The ML-estimated elastic stiffness constant C11 of KGaSe2O8 is generally given as 100 GPa.